At room temperature, Ta2CoO5 has an ML-estimated high-frequency dielectric constant of 6.3.
Meanwhile, the ML-estimated high-frequency dielectric constant of CoS3 is 14.
scandium(III) hydride -> ML-estimated high-frequency dielectric constant: 7.5